Surrogate-model predictions

According to ML-predicted HSE06, a complex of a sulfur-for-oxygen substitution and copper in an interstitial position in polar orthorhombic HfO2 (space group Pca2_1) has a pairing energy (neutral defects, positive = bound) of 0.7 eV. At the ML-HSE06 level, a complex of interstitial aluminum and chromium in an interstitial position in corundum (Al2O3) shows a pairing energy (Al_i (q = +3) + Cr_i (q = 0) → (Al_i-Cr_i) (q = +3), positive = bound) of 1.32 eV. At the estimated r2SCAN level, vacancy-mediated nickel diffusion on the silicon sublattice in 4H-SiC (-2 charge state) shows a migration barrier of 3.24 eV.